{"compound": "Ga3F8", "space_group": "Pmma", "system": "at 300 K", "method": "ML-r2SCAN", "isotopically pure lattice thermal conductivity [W/m·K]": 2.3}
{"compound": "Hf4UTa4ZnO22", "space_group": "P-1", "system": "at 300 K", "method": "ML-r2SCAN", "isotopically pure lattice thermal conductivity [W/m·K]": 3.2}